Properties predicted by machine learning for known or invented materials (not calculations):

| Compound | Symmetry | Functional | Shear modulus G [GPa] |
|---|---|---|---|
| Al₂Te₃MoO₁₂ | Pnma | ML-r2SCAN meta-GGA | 45 |
| Y₂HfCuC | P4/mmm | ML-r2SCAN meta-GGA | 62 |
| BaZnB₃Pd₄Pt₇ | R3m | ML-r2SCAN meta-GGA | 51 |
| Ba3SrCu | Pm-3m | ML-r2SCAN meta-GGA | 8 |